# Values estimated by a neural network for real and hypothetical materials

Compound & Symmetry & Case & Method & Result \\
\hline
TaB2(10-11) surface & P6/mmm & - & ML-RPBE & ΔE_CO* (RPBE) -1.09 eV \\
MoMgGe(2-1-11) surface & P3212 & - & ML-r²SCAN & adsorption energy E_ads of C at the r2SCAN level 1.78 eV \\
Pd6AuBi11 & Cm & (100) surface & ML-RPBE & H adsorption energy (RPBE) 0.43 eV \\
Hf3Ir2Al3(0001) surface & R3m & - & an ML model of the study of adsorption in HSE06+D4 (starting from r2SCAN's structures) & H adsorption energy (HSE06+D4) -0.88 eV \\
LaPt(010) surface & Cmcm & - & ML-r²SCAN & adsorption energy E_ads of O at the r2SCAN level -1.68 eV \\
Sc6Hf2Zr(011) surface & Pm & - & ML-r²SCAN & adsorption energy E_ads of H at the r2SCAN level -1.24 eV \\
SrTi(GaO3)2(21-31) surface & R-3 & - & an ML model of the study of adsorption in HSE06 (starting from r2SCAN's structures) & HSE06 adsorption energy of OH 1.47 eV \\
Hf2VMo2 & R-3m & (01-12) surface & ML-RPBE & H adsorption energy (RPBE) -0.85 eV \\